{"formula": "Ag3 Cu1 P4 Sr4", "sg": "P-3, #147", "xc": "ML-r2SCAN+rVV10", "electron effective mass [electron masses]": 0.53}
{"formula": "Br4 Cs1 K1 Tl2", "sg": "P2/m, #10", "xc": "ML-r2SCAN+rVV10", "electron effective mass [electron masses]": 0.49}
{"formula": "SmMgO3", "sg": "R3", "xc": "ML-DFT (r2SCAN)", "electron effective mass [electron masses]": 4.4}
{"formula": "Ra5C2Br9", "sg": "I41/amd", "xc": "ML-r2SCAN+rVV10", "electron effective mass [electron masses]": 4.3}
{"formula": "SrLu2Te4", "sg": "Pnma", "xc": "ML-DFT (r2SCAN)", "electron effective mass [electron masses]": 0.42}
{"formula": "Ba1 Ca1 H2 S2 Sr1", "sg": "Cc, #9", "xc": "ML-DFT (r2SCAN)", "electron effective mass [electron masses]": 0.73}
{"formula": "Cr1 Na1 O12 V4", "sg": "P-1, #2", "xc": "ML-r2SCAN+U", "electron effective mass [electron masses]": 4.6}
{"formula": "Li2Co3NbO8", "sg": "P-1", "xc": "ML-r2SCAN+U", "electron effective mass [electron masses]": 2.71}